At the ML-r²SCAN level, a crystalline TaWN2/a-ZrO2 gate stack, with 4.5 O/nm² at the interface (remark: a learned potential made the glass; this method failed a lab check) shows an effective work function of 4.44 eV.